Surrogate-model predictions

## monoclinic HfO2, K_Hf-N_i pair
estimated HSE06 results
remark: shallow levels aren't counted
-1/-2 ionization level above the VBM: 2.7 eV

## wurtzite GaN, complex of the Ga vacancy and a Ga vacancy
estimated HSE06 results
remark: shallow levels aren't counted
-1/-2 level, VBM-referenced: 1.7 eV

## ceria (CeO2) in Fm-3m, complex of a Co atom at an interstitial site and an extra, interstitial F atom
ML-estimated HSE06 results
remark: shallow levels aren't counted
+1/0 charge-state transition energy above the VBM: 2.46 eV

## 3C-SiC, I_Si substitutional defect immediately neighbouring C substituting for Si
estimated HSE06 results
remark: shallow levels aren't counted
thermodynamic charge transition level (+1/0) from the valence band: 2.01 eV

## monoclinic ZrO2, K on Zr's site next to Mg on Zr's site
ML-HSE06 results
remark: shallow levels aren't counted
E(-1/-3) − E_VBM: 1.68 eV

## anatase TiO2 in I41/amd, interstitial Cr adjacent to a vacant O site
estimated HSE06 results
remark: shallow levels aren't counted
energy of the +5/+4 transition above the valence band top: 1.91 eV

## InGaZnO4 in P2/m, O vacancy beside a Si_O substitution, an ordered alloy
ML-estimated HSE06 results
remark: shallow levels aren't counted
+8/+6 thermodynamic level (from VBM): 0.54 eV

## tetragonal SrTiO3, Se_O-Zn_Ti complex
ML-estimated HSE06 results
remark: shallow levels aren't counted
+4/+2 level relative to the VBM: 0.96 eV